Estimates for ideal, clean interfaces

Within estimated r2SCAN+rVV10, RuO2 (110) covered by hexagonal NbN (10-10) is found to have a work of separation of 1.55 J/m².
Within estimated r2SCAN+rVV10, Ge (110) covered by Sr2PdO3 (001) is found to have a work of separation of 0.57 J/m².